Machine-learning estimates, not calculations

bixbyite Y2O3, Hf in interstitial configuration in the +4 charge state by ML-estimated HSE06 → migration barrier 2.03 eV
HfZrO4 (Pc), first-neighbour pair formed by substitutional Be on the Zr site and an extra Mn atom between lattice sites, an ordered alloy by ML-HSE06 → binding energy for Be_Zr(-2) + Mn_i(+1) → Be_Zr–Mn_i(-1) 1.76 eV
monoclinic ZrO2 (P21/c), interstitial Fe immediately neighbouring one W atom in place of a host Zr atom by ML-estimated HSE06 → E_B (neutral) 0.39 eV
corundum (Al2O3), substitutional C on the Al sublattice next to interstitial Na by ML-estimated HSE06 (remark: shallow levels aren't counted) → +2/+1 level, VBM-referenced 4.33 eV